Values estimated by a neural network for real and hypothetical materials (not first-principles results):

Ti2Bi2N (R-3m), (11-20) face | ML-r2SCAN+rVV10 | work function: 3.99 eV
Fe2CuGe (P6_3/mcm), (11-22) face | ML-r2SCAN | work function: 4.48 eV
Sc3B4Se (P-6m2), (11-20) face | ML-r2SCAN | work function: 3.46 eV
Sr5In2Bi (I4/mcm), (101) face | ML-r2SCAN+rVV10 | work function: 2.67 eV
Zr2Rh2Ga3 (C2/m), (001) face | ML-r2SCAN | work function: 4.29 eV
Co3AuSi6 (R-3m), (0001) face | ML-r2SCAN | work function: 4.79 eV
pyrite-type OsTe2, (221) face | ML-r2SCAN+rVV10 | work function: 4.82 eV
Zr3Nb5Mo2C6 (P2/m), (102) face | ML-r2SCAN | work function: 3.79 eV